Learned estimates of DFT results for real and hypothetical materials (not calculations)

Calculations on LaFeO3(100) deposited on MgO2H2(0001) with ML-r2SCAN+rVV10 yield a shortest distance across the interface of 1.72 Å.

With ML-r2SCAN+rVV10, we obtain for Ba3SnO(100) deposited on SrMg2As2(10-11), lattice match 3 a shortest distance across the interface of 2.60 Å.

With ML-r2SCAN+rVV10, we obtain for P63/mmc Zn(0001) on Fm-3m MgS(100) a shortest distance across the interface of 2.68 Å.

Calculations on LiZn(100) deposited on hexagonal CdS(10-10) with ML-r2SCAN+rVV10 yield a shortest distance across the interface of 2.32 Å.

With ML-r2SCAN+rVV10, we obtain for TiS3(001) deposited on cubic CdS(110) a shortest distance across the interface of 3.32 Å.

Calculations on Ni(111) deposited on LuMg(100) with ML-r2SCAN+rVV10 yield a shortest distance across the interface of 2.49 Å.

Calculations on ScS(100) deposited on cubic NiSi(100) with ML-r2SCAN+rVV10 yield a shortest distance across the interface of 2.45 Å.

Calculations on hexagonal MoTe2(0001) deposited on CuInS2(110) with ML-r2SCAN+rVV10 yield a shortest distance across the interface of 3.25 Å.

Calculations on HfN(100) deposited on LaSeF(0001) with ML-r2SCAN+rVV10 yield a shortest distance across the interface of 2.23 Å.

Calculations on F-43m CuCl(110) on P-4m2 InGaSb2(112) [zincblende (110)] with ML-r2SCAN+rVV10 yield a shortest distance across the interface of 2.46 Å.

With ML-r2SCAN+rVV10, we obtain for Ge(110) deposited on Ge(111) a shortest distance across the interface of 2.46 Å.

With ML-r2SCAN+rVV10, we obtain for MnAs(10-10) deposited on SrO(100) a shortest distance across the interface of 3.00 Å.

With ML-r2SCAN+rVV10, we obtain for InGaN2(100) [wurtzite (11-20)] deposited on YNiBi(100) a shortest distance across the interface of 1.89 Å.

With ML-r2SCAN+rVV10, we obtain for Pd(111) deposited on RbErS2(0001) a shortest distance across the interface of 3.33 Å.

With ML-r2SCAN+rVV10, we obtain for BaCu2O2(101) deposited on cubic CdS(100) a shortest distance across the interface of 2.09 Å.

With ML-r2SCAN+rVV10, we obtain for YCuO2(11-22) deposited on SrTiO3(110), lattice match 2 a shortest distance across the interface of 1.99 Å.

Calculations on I4/mcm W2B(101) on F-43m BP(110) with ML-r2SCAN+rVV10 yield a shortest distance across the interface of 1.86 Å.

Calculations on BaTiF6(11-20) deposited on Cu(100) with ML-r2SCAN+rVV10 yield a shortest distance across the interface of 2.17 Å.

With ML-r2SCAN+rVV10, we obtain for P63/mmc Al5C3N(0001) on Pm-3m ScF3(110) a shortest distance across the interface of 1.84 Å.

With ML-r2SCAN+rVV10, we obtain for YSi(111) deposited on AlAs(110) a shortest distance across the interface of 2.47 Å.

Calculations on Fm-3m Al(100) on P42/m PdS(110) with ML-r2SCAN+rVV10 yield a shortest distance across the interface of 2.26 Å.

With ML-r2SCAN+rVV10, we obtain for Pnma Cr3C2(100) on F-43m BN(100), fit 2 a shortest distance across the interface of 1.71 Å.

With ML-r2SCAN+rVV10, we obtain for tetragonal YSi2(001) deposited on monoclinic MoTe2(001) a shortest distance across the interface of 2.96 Å.

Calculations on P4/mmm NbIr(100) on F-43m AlSb(111)B with ML-r2SCAN+rVV10 yield a shortest distance across the interface of 2.48 Å.

Calculations on BaS3(100) deposited on BaZnO2(10-10) with ML-r2SCAN+rVV10 yield a shortest distance across the interface of 2.25 Å.

Calculations on Fm-3m BaSe(100) on P63/mcm Zr5Ge3(10-10) with ML-r2SCAN+rVV10 yield a shortest distance across the interface of 2.78 Å.

With ML-r2SCAN+rVV10, we obtain for Y2O3(110) deposited on NaYS2(10-14), lattice match 4 a shortest distance across the interface of 2.19 Å.

With ML-r2SCAN+rVV10, we obtain for cubic CdS(111)A deposited on ZnSnSb2(110) a shortest distance across the interface of 2.36 Å.

Calculations on B2O3(01-11) deposited on BeO(10-10) with ML-r2SCAN+rVV10 yield a shortest distance across the interface of 1.50 Å.

With ML-r2SCAN+rVV10, we obtain for F-43m InSb(110) on P6222 CrSi2(10-10) a shortest distance across the interface of 2.57 Å.

Calculations on TiSi2(111) [Fddd] deposited on cubic CdS(110) with ML-r2SCAN+rVV10 yield a shortest distance across the interface of 2.19 Å.

Calculations on HfS2(0001) deposited on Na3As(10-10) with ML-r2SCAN+rVV10 yield a shortest distance across the interface of 2.77 Å.